A machine-learned model estimated all of the following values to approximate the stated functional; they are not calculations or measurements. Some random noise has been added.

Based on ML-r2SCAN, the relaxed work of separation (impurity left on the energetically preferred surface) for the interface between Cr(110) and A-type sesquioxide-type La2O3(0001) containing 4.7 atoms/nm² of B (remark: not checked against measurements) is estimated at 1.8 J/m2.
We consider a single H adatom with a single Pt adatom as its nearest neighbour in monolayer WSe2, for which the ML-HSE06 pair binding strength (energy by which the neutral pair lies below its separate neutral constituents) is 2.0 eV.
The ML-HSE06 number for the attachment energy (one extra neutral interstitial joining a neutral cluster, positive if bound) of Si containing a single Ni interstitial attached to a dopant-vacancy complex of composition BeV is 3.2 eV.
Note on the Au(001)/W2B(101) (CuAl2 structure) junction incorporating Zr at a coverage of 0.90 ML (remark: not checked against measurements): work of separation with ML-r2SCAN is 3.5 J/m2.
Note that the ML-r2SCAN dopant segregation energy (positive if the dopant prefers the semiconductor interior to every interface site) for the Ni3Ge/Si(111) heterointerface hosting Ga substituting for Si (remark: an idealized interface) is about -0.8 eV.
Within the ML-HSE06 approximation, the pair dissociation energy (energy needed to split the neutral pair into isolated neutral defects) for a pair of adjacent defects in β-Ga2O3 comprising Co substituting for Ga and substitutional Sb on the Ga site takes the value 0.81 eV.
Our ML-r2SCAN estimate of the work of adhesion (energy per area to part the interface into relaxed surfaces, leaving the impurity where the energy is lower) for the Nb(110)/CrB-type NbB(111) interface with S at 8.1 atoms per nm² (remark: not checked against measurements) is about 1.3 J/m².
The ML-HSE06 number for the binding energy (neutral pair relative to its separate neutral parts, positive if bound) of wurtzite AlN with Al at an interstitial site sitting right next to a single Fe interstitial is 0.5 eV.
